ML-r2SCAN+U+rVV10 gives V$_3$Cr$_4$AsO$_{16}$ in Pnma, orthorhombic a rigidity modulus of 69 GPa.